Estimated by a model fitted to DFT

## monoclinic HfO₂ (P2₁/c, no. 14), K–Nb defect pair (Kᵢ–Nb_Hf)
ML-estimated hybrid DFT (HSE06) results
remark: shallow levels aren't counted
(0/−1) charge transition level below the CBM: 0.04 eV